Output of a DFT surrogate for materials that may not exist (not calculations):

We ran ML-r2SCAN on hexagonal Ca3Mg5Rh (#189) and found that its product of electrical resistivity ρ and carrier mean free path λ is 16.0 ×10⁻¹⁶ Ω m². When ZrAl2Ge (I4/mmm) is calculated with ML-r2SCAN, the lowest-energy plasmon is 17.1 eV.